Approximate values from a learned model for known or invented materials (not simulated directly):

Calculations on the ZnSe/ZnMgSe (Zn fraction 0.6875) interface, pseudomorphic on ZnSe0.5625Te0.4375(001) with ML-HSE06 with spin–orbit coupling (remark: this method failed a lab check) yield a VBO (first layer − the second layer) of 0.31 eV.
Calculations on the GaSb/InAsSb (Sb fraction 0.25) interface, pseudomorphic on InAs(001) with ML-HSE06 with spin–orbit coupling (remark: this method failed a lab check) yield a VBO (first layer − the second layer) of 0.29 eV.
With ML-HSE06 with spin–orbit coupling, we obtain for In0.625Al0.1875Ga0.1875As/GaAs on AlP(001) (remark: this method failed a lab check) a VBO (first layer − the second layer) of 0.12 eV.
Calculations on the AlP/In0.1875Ga0.8125As0.3125P0.6875 interface, pseudomorphic on In0.275Al0.725As(001) with ML-HSE06 with spin–orbit coupling (remark: this method failed a lab check) yield a VBO (first layer − the second layer) of -0.61 eV.
Calculations on the In0.75Al0.1875Ga0.0625As0.75Sb0.25/In0.625Ga0.375As0.8125Sb0.1875 interface, pseudomorphic on GaSb(110) with ML-HSE06 with spin–orbit coupling (remark: this method failed a lab check) yield a VBO (first layer − the second layer) of -0.08 eV.
With ML-HSE06 with spin–orbit coupling, we obtain for the AlGaAs (Al fraction 0.125)/AlGaP (Al fraction 0.8125) interface, pseudomorphic on GaAs0.25P0.75(110) (remark: this method failed a lab check) a VBO (first layer − the second layer) of 1.13 eV.
With ML-HSE06 with spin–orbit coupling, we obtain for the InGaAs (In fraction 0.5625)/AlP interface, pseudomorphic on GaAs(001) (remark: this method failed a lab check) a VBO (first layer − the second layer) of 1.10 eV.
Calculations on the Hg0.3125Mg0.6875S0.5Te0.5/GaPSb (Sb fraction 0.75) interface, pseudomorphic on GaAs(001) with ML-HSE06 with spin–orbit coupling (remark: this method failed a lab check) yield a VBO (first layer − the second layer) of -1.13 eV.